Properties predicted by machine learning for materials that may not exist:

crystal & theory & dens. [g/cm3] \\
\hline
a-Sc$_{0.56}$Si$_{0.44}$O$_{1.41}$N$_{0.21}$ & an ML model of a learned potential & 3.22 \\
a-Ge$_{21}$As$_{39}$Sb$_4$Se$_{36}$ (at.%) & an ML model of a learned potential & 4.53 \\
a-Ge$_{11}$S$_{89}$ (at.%) & an ML model of a learned potential & 2.13 \\
a-Ge$_{44}$Se$_{12}$S$_{44}$ (at.%) & an ML model of a learned potential & 3.61 \\
a-Si$_{0.69}$Sr$_{0.24}$Ti$_{0.07}$O$_{1.28}$N$_{0.32}$ & an ML model of a learned potential & 3.07 \\
amorphous Co40Si37Al23 oxynitride with 40% N & an ML model of a learned potential & 3.37 \\
a-Ge$_{11}$Te$_{46}$Se$_{39}$S$_4$ (at.%) & an ML model of a learned potential & 4.84 \\
a-Ge$_{47}$Se$_{53}$ (at.%) & an ML model of a learned potential & 4.60 \\
a-Ga$_{13}$Ge$_{15}$Te$_{72}$ (at.%) & an ML model of a learned potential & 5.33 \\
a-(SiO$_2$)$_{0.389}$(Al$_2$O$_3$)$_{0.181}$(La$_2$O$_3$)$_{0.161}$(MgO)$_{0.268}$ & an ML model of a learned potential & 3.78 \\
a-Si$_{0.67}$La$_{0.17}$Ti$_{0.08}$Ta$_{0.08}$O$_{1.04}$N$_{0.61}$ & an ML model of a learned potential & 3.99 \\
a-(Al$_2$O$_3$)$_{0.48}$(La$_2$O$_3$)$_{0.28}$(Y$_2$O$_3$)$_{0.24}$ & an ML model of a learned potential & 4.58 \\
a-Y$_{0.55}$Si$_{0.4}$La$_{0.05}$O$_{0.9}$N$_{0.53}$ & an ML model of a learned potential & 4.49 \\
a-(SrO)$_{0.503}$(SiO$_2$)$_{0.428}$(Al$_2$O$_3$)$_{0.07}$ & an ML model of a learned potential & 3.54 \\
a-(GeO$_2$)$_{0.693}$(Al$_2$O$_3$)$_{0.196}$(Y$_2$O$_3$)$_{0.111}$ & an ML model of a learned potential & 3.73 \\
amorphous Si–Al–Sc–O–N (28.1 at.% Si, 5.8 at.% Al, 4.6 at.% Sc, 40.6 at.% O and 20.9 at.% N) & an ML model of a learned potential & 2.76 \\
a-Ge$_{25}$Si$_5$S$_{70}$ (at.%) & an ML model of a learned potential & 2.19 \\
a-Al$_{0.72}$Si$_{0.28}$O$_{0.84}$N$_{0.54}$ & an ML model of a learned potential & 2.92 \\
amorphous Si26Sb22Se40Te12 & an ML model of a learned potential & 4.09 \\
amorphous Si86Y9La5 oxynitride with 28% N & an ML model of a learned potential & 3.00 \\
a-(SiO$_2$)$_{0.839}$(TiO$_2$)$_{0.124}$(Al$_2$O$_3$)$_{0.036}$ & an ML model of a learned potential & 2.26 \\
amorphous Ge23Sb14Te63 & an ML model of a learned potential & 5.65 \\
amorphous Se51Ta43Al6 oxynitride with 40% N & an ML model of a learned potential & 5.56 \\
a-Ge$_{20}$As$_{15}$Se$_{38}$S$_{27}$ (at.%) & an ML model of a learned potential & 3.47 \\